Machine-learning estimates, not calculations

crystal, space group, system, theory, remark, result
4H-silicon carbide, -, (Mg_Si–Si_C) defect complex, ML-estimated HSE, -, binding energy (positive if they attract) (between neutral defects) 1.42 eV
beta-Ga2O3, C2/m, P on O's site next to S on O's site, estimated HSE, -, binding energy (positive if they attract) (P_O(+3) + S_O(+2) → P_O–S_O(+5)) -0.13 eV
β-silicon nitride, -, (As_N–Ga_Si) defect complex, estimated HSE, -, binding energy (positive if they attract) (Fermi level at the conduction band's bottom) -0.25 eV
IGZO, P2/m, "(Al_Ga–Mn_i) defect complex, chemically ordered alloy", ML-estimated HSE, shallow levels aren't counted, transition level above valence band (+3/+2) 1.02 eV